## C2/m Al2O3(100) with a P63/mcm Mn5Ge3(0001) overlayer
ML-r2SCAN+rVV10 results
remark: this method failed a lab check
work of separation: 0.74 J/m²

## CaLa2In3 (P-3m1)
ML-r2SCAN+rVV10 results
bulk modulus: 48.1 GPa

## SrSiGePt (P21/m)
ML-DFT-r2SCAN results
plasma frequency: 4.52 eV

## BaIr on amorphous ZrO2
ML-DFT-r2SCAN results
remark: a learned potential made the glass; this method failed a lab check
effective work function: 3.56 eV